Q: What does ML-r2SCAN give for GaPd2Ir in Pmma?
A: The ε_2^inter(0.75 eV) is 58.

Task: estimate the ML-r2SCAN+rVV10 result for ScZrPTe in R3m.
Answer: ε_2^inter(0.75 eV) 38